Estimated by a model fitted to DFT

Formula & Theory & Remark & W$_{sep}$ [J/m2] \\
\hline
tetragonal MnPd(110)/orthorhombic YGe$_3$(021) & ML-estimated r2SCAN+rVV10 & - & 2.6 \\
CuAu(101)/Sr-terminated orthorhombic perovskite-type SrSnO$_3$(010) interface & ML-estimated r2SCAN+rVV10 & this method failed a lab check: a work of adhesion's change between two substrates & 0.8 \\
orthorhombic ZrPtGe(100)/trigonal Sm$_2$O$_2$S(01-11) & ML-estimated r2SCAN+rVV10 & this method failed a lab check: work of separation & 2.1 \\
monoclinic As$_2$Se$_3$(010)/orthorhombic SrZrO$_3$(001) & ML-estimated r2SCAN+rVV10 & - & 0.5 \\